Values estimated by a neural network for real and hypothetical materials:

ML-r²SCAN gives F7 Ge1 In1 (P21, monoclinic) (calculated at 300 K) an isotopically pure κph of 2.1 W m⁻¹ K⁻¹.

ML-r²SCAN predicts that BaB4S7 (Pmn21) (at 300 K) has an isotopically pure κph of 6 W m⁻¹ K⁻¹.

ML-r²SCAN predicts that magnesium orthostannate (Pna21, orthorhombic) (calculated at 300 K) has an isotopically pure κph of 7 W m⁻¹ K⁻¹.

ML-r²SCAN predicts that C2 K12 N1 Sb9 (P21, monoclinic) (temperature: 300) has an average LTC at 300 K excluding isotope scattering, from r2SCAN Boltzmann transport calculations of 0.4 W m⁻¹ K⁻¹.

ML-r²SCAN predicts that Fe4 O9 Sb2 (Pbam, orthorhombic) (calculated at 300 K) has an isotopically pure κph of 4 W m⁻¹ K⁻¹.

ML-r²SCAN gives CsDyMgTe3 (Cmcm) an average LTC at 300 K excluding isotope scattering, from r2SCAN Boltzmann transport calculations of 1.0 W m⁻¹ K⁻¹.

ML-r2SCAN+rVV10 gives Be6 S2 Se9 Zn3 (P-1, triclinic) (calculated at 300 K) an isotopically pure κph of 12 W m⁻¹ K⁻¹.

ML-r²SCAN gives rubidium metavanadate (P21/c, monoclinic) (temperature: 300) an average LTC at 300 K excluding isotope scattering, from r2SCAN Boltzmann transport calculations of 0.7 W m⁻¹ K⁻¹.

ML-r2SCAN+rVV10 predicts that Lu1 Mo4 Se10 (C2, monoclinic) (calculated at 300 K) has an isotopically pure κph of 8 W m⁻¹ K⁻¹.

ML-r²SCAN predicts that Ca2 O6 Pa1 Y1 (R3, rhombohedral) (calculated at 300 K) has an isotopically pure κph of 6 W m⁻¹ K⁻¹.

ML-r²SCAN predicts that Be1 Ca1 P4 Si2 (I-4, tetragonal) has an average LTC at 300 K excluding isotope scattering, from r2SCAN Boltzmann transport calculations of 6 W m⁻¹ K⁻¹.

ML-r²SCAN predicts that Ba4Bi6O13 (P4/nmm) has an average LTC at 300 K excluding isotope scattering, from r2SCAN Boltzmann transport calculations of 1.1 W m⁻¹ K⁻¹.